Surrogate-model predictions

MnIr(110) [P4/mmm]/V₃Sb(111) [Pm3̄n] interface
functional: surrogate r²SCAN+rVV10
work of separation: 4.48 J m-2

Pm-3m BaMoO3(100) on Pm-3m ThTe(111)
functional: surrogate r²SCAN+rVV10
work of separation: 2.67 J m-2

HoMg(110) [Pm3̄m]/Ba₄As₂O(101) [I4/mmm] interface
functional: surrogate r²SCAN+rVV10
remark: this method failed a lab check: work of separation
work of separation: 1.03 J m-2

LiZn(111) [Fd3̄m]/TaIrTe₄(001) [Pmn2₁] interface
functional: surrogate r²SCAN+rVV10
work of separation: 0.78 J m-2

MnPt(001) [P4/mmm]/SrSn(111) [Cmcm] interface
functional: surrogate r²SCAN+rVV10
work of separation: 2.14 J m-2

FeCo(110) [Pm3̄m]/ZrAl₃(001) [I4/mmm] interface
functional: surrogate r²SCAN+rVV10
work of separation: 3.89 J m-2

Fm-3m SrCl2(110) on R-3m RbErS2(10-14)
functional: surrogate r²SCAN+rVV10
work of separation: 0.51 J m-2

TaRu(110) [P4/mmm]/TbAs(100) [Fm3̄m] interface
functional: surrogate r²SCAN+rVV10
work of separation: 2.56 J m-2

Pt₆Si₅(001) [P2₁/m]/NaCl(110) [Fm3̄m] interface
functional: surrogate r²SCAN+rVV10
remark: this method failed a lab check: work of separation
work of separation: 0.53 J m-2

LaCd(111) [Pm3̄m]/CaMg₂N₂(0001) [P3̄m1] interface
functional: surrogate r²SCAN+rVV10
remark: this method failed a lab check: work of separation
work of separation: 1.25 J m-2

ZnS(110) [F4̄3m]/NaI(100) [Fm3̄m] interface
functional: surrogate r²SCAN+rVV10
work of separation: 0.21 J m-2

Cr₃C₂(001) [Pnma]/NiSi(001) [Pnma] interface
functional: surrogate r²SCAN+rVV10
work of separation: 3.86 J m-2